Machine-learning estimates, not calculations

surrogate HSE06 gives the Ag-O pair (Ag_Si–O_i) in beta-silicon nitride (remark: shallow levels aren't counted) a (3-/4-) transition level above the valence band of 3.61 eV.
ML-HSE06 predicts that Be on Si's site next to Be on Si's site in α-quartz SiO2 [P3221] (remark: shallow levels aren't counted) has a (+/0) donor level above the valence band of 0.17 eV.
ML-HSE06 predicts that Hf on B's site next to P on B's site in cubic BAs [F-43m] has a pair binding energy (> 0 is attractive) for Fermi energy at mid-gap of -0.21 eV.
estimated HSE06 predicts that the Be-Y pair (BeGa–YGa) in hexagonal gallium nitride has a pair binding energy (> 0 is attractive) for Be_Ga[-] + Y_Ga[0] ⇌ (Be_Ga–Y_Ga)[-] of 0.2 eV.
surrogate HSE06 predicts that the B-Ca pair (BHf–CaHf) in o-hafnium oxide [Pca2_1, #29] has a pair binding energy (> 0 is attractive) for neutral pair from neutral constituents of 1.52 eV.
ML-predicted HSE06 gives the Nb-H pair (Nb_In–H_i) in bixbyite indium oxide [Ia-3, #206] a pair binding energy (> 0 is attractive) for Nb_In[2+] + H_i[+] ⇌ (Nb_In–H_i)[3+] of -0.55 eV.
surrogate HSE06 gives the F-S pair (FC–SSi) in 4H-silicon carbide (remark: shallow levels aren't counted) a (0/-) acceptor level above the valence band of 2.92 eV.
ML-HSE06 predicts that Se on Si's site next to interstitial Na in diamond cubic Si [Fd-3m] has a pair binding energy (> 0 is attractive) for Fermi energy at the valence band edge of -0.75 eV.
ML-HSE06 predicts that the Be-Cl pair (BeTi–ClO) in anatase titanium dioxide [I4_1/amd, #141] has a pair binding energy (> 0 is attractive) for Be_Ti[0] + Cl_O[+] ⇌ (Be_Ti–Cl_O)[+] of 2 eV.
surrogate HSE06 gives Re on Mo's site next to Si on Mo's site in 2H-MoS2 [P63/mmc] a pair binding energy (> 0 is attractive) for neutral pair from neutral constituents of 1.05 eV.
ML-predicted HSE06 predicts that the Sc-W pair (ScZr–WZr) in monoclinic zirconia has a pair binding energy (> 0 is attractive) for neutral pair from neutral constituents of 3.23 eV.
ML-estimated HSE06 gives the Be-Na pair (BeGa–NaGa) in cubic gallium phosphide (remark: shallow levels aren't counted) a (2-/3-) triple acceptor level above the valence band of 1.12 eV.
surrogate HSE06 predicts that N on O's site next to interstitial Na in wurtzite ZnO [P63mc] (remark: shallow levels aren't counted) has a (4+/+) transition level below the conduction band of 2.46 eV.
ML-estimated HSE06 predicts that the Mg-Mo pair (MgSi–MoHf) in hafnon (hafnium silicate) has a pair binding energy (> 0 is attractive) for Mg_Si[0] + Mo_Hf[2+] ⇌ (Mg_Si–Mo_Hf)[2+] of 0.59 eV.
ML-predicted HSE06 predicts that the Ga-Mn pair (Ga_La–Mn_i) in hexagonal lanthanum oxide has a pair binding energy (> 0 is attractive) for Ga_La[0] + Mn_i[0] ⇌ (Ga_La–Mn_i)[0] of 0.82 eV.
ML-predicted r²SCAN predicts that migration of the Co interstitial in IGZO [P2/m, #10] (ordered crystalline, triply positive) has a migration barrier of 1.16 eV.
estimated HSE06 predicts that the Zn-vacancy pair (ZnSi–VO) in sinoite (disilicon dinitride oxide) (remark: shallow levels aren't counted) has a (0/-) acceptor level below the conduction band of 4 eV.
estimated HSE06 predicts that N migration by the interstitial mechanism in ZnTe [F-43m] (zinc-blende, charge -2) has a migration barrier of 1.14 eV.
ML-estimated r²SCAN gives migration of the Ga interstitial in germanium [Fd-3m, #227] (diamond-cubic, triply positive) a migration barrier of 0.67 eV.
estimated HSE06 predicts that Sn migration by the vacancy mechanism in CdTe [F-43m] (zinc-blende, on Cd's site, paired with a vacancy of Cd, charge 0) has a migration barrier of 1.81 eV.
surrogate r²SCAN predicts that Re migration by the vacancy mechanism in TaN [P-6m2] (WC-type, on N's site, paired with a vacancy of N) has a migration barrier of 4.86 eV.
surrogate HSE06 predicts that the Re-S pair (ReGa–SO) in β-gallium oxide has a pair binding energy (> 0 is attractive) for Fermi energy at the conduction band edge of 0.09 eV.
estimated HSE06 gives the Ga-O pair (GaSi–OSi) in zinc-blende SiGe (ordered arrangement of the alloy atoms) (remark: shallow levels aren't counted) a (+/0) donor level below the conduction band of 0.64 eV.
surrogate HSE06 gives the Ga-Ti pair (GaO–TiSn) in α-tin monoxide (remark: shallow levels aren't counted) a (+/-) transition level above the valence band of 0.57 eV.
ML-estimated r²SCAN gives migration of the Ge interstitial in beryllium oxide [P6_3mc, #186] (wurtzite, doubly positive) a migration barrier of 1.64 eV.
ML-estimated HSE06 gives the Na-P pair (NaMg–PMg) in periclase (magnesium oxide) a pair binding energy (> 0 is attractive) for Na_Mg[-] + P_Mg[-] ⇌ (Na_Mg–P_Mg)[2-] of -0.12 eV.
ML-predicted HSE06 gives migration of the Cu interstitial in HZO [Pc, #7] (ordered ferroelectric, doubly positive) a migration barrier of 1.76 eV.
estimated HSE06 predicts that migration of the Al interstitial in indium phosphide [F-43m, #216] (zinc-blende, triply positive) has a migration barrier of 1.46 eV.
ML-HSE06 predicts that Mg on W's site next to O on Se's site in 2H-WSe2 [P63/mmc] has a pair binding energy (> 0 is attractive) for Mg_W[0] + O_Se[0] ⇌ (Mg_W–O_Se)[0] of 0.86 eV.
ML-estimated HSE06 predicts that the Hf-Si pair (HfSr–SiTi) in antiferrodistortive strontium titanate has a pair binding energy (> 0 is attractive) for Fermi energy at the conduction band edge of -0.09 eV.
surrogate HSE06 predicts that migration of the Nb interstitial in YAG [Ia-3d, #230] (garnet, net charge 0) has a migration barrier of 0.8 eV.
ML-estimated HSE06 gives the Fe-Ge pair (FeAl–GeAl) in sapphire (alumina) a pair binding energy (> 0 is attractive) for Fe_Al[-] + Ge_Al[-] ⇌ (Fe_Al–Ge_Al)[2-] of -0.19 eV.